Estimates for ideal, clean interfaces

the P6_3/mmc Er(0001)/Im-3m Ta(110) interface was studied in ML-predicted r2SCAN+rVV10, where its work of separation equals 3.4 J/m².
Pmmn Ag3Sn(001) on Fm-3m CsH(110) was studied in ML-predicted r2SCAN+rVV10 (remark: this method failed a lab check: work of separation), where its work of separation equals 0.7 J/m².